Q: What does ML-HSE06+SOC give for the Al0.1875Ga0.8125N–Mg0.125Cd0.125Zn0.75O heterointerface on GaN(10−10) (remark: this method failed a lab check)?
A: The valence band offset ΔE_v (positive if lower in the second layer) is -0.12 eV.

Task: estimate the ML-HSE06+SOC result for the In0.875Ga0.125As–Cd0.6875Mg0.3125S0.75Te0.25 heterointerface on GaAs0.375Sb0.625(001) (remark: this method failed a lab check).
Answer: valence band offset ΔE_v (positive if lower in the second layer) 0.86 eV

Task: estimate the ML-HSE06+SOC result for InAs/In0.5Ga0.5As on InP(110) (remark: this method failed a lab check).
Answer: valence band offset ΔE_v (positive if lower in the second layer) 0.19 eV

Q: What does ML-HSE06+SOC give for In0.3125Ga0.6875As/MgS0.875Se0.125 on GaAs(110) (remark: this method failed a lab check)?
A: The valence band offset ΔE_v (positive if lower in the second layer) is 2.50 eV.

Task: estimate the ML-HSE06+SOC result for the In0.0625Ga0.9375As0.8125Sb0.1875–In0.625Al0.375As0.875P0.125 heterointerface on In0.75Ga0.25As0.0625P0.9375(001) (remark: this method failed a lab check).
Answer: valence band offset ΔE_v (positive if lower in the second layer) 0.36 eV

Q: What does ML-HSE06+SOC give for In0.75Al0.25As/GaP on InAs(001) (remark: this method failed a lab check)?
A: The valence band offset ΔE_v (positive if lower in the second layer) is -0.22 eV.

Q: What does ML-HSE06+SOC give for the Hg0.5Cd0.5S–MgSe0.9375Te0.0625 heterointerface on InP(001) (remark: this method failed a lab check)?
A: The valence band offset ΔE_v (positive if lower in the second layer) is 0.26 eV.

Task: estimate the ML-HSE06+SOC result for the GaAs–ZnTe heterointerface on InP(001) (remark: this method failed a lab check).
Answer: valence band offset ΔE_v (positive if lower in the second layer) 0.07 eV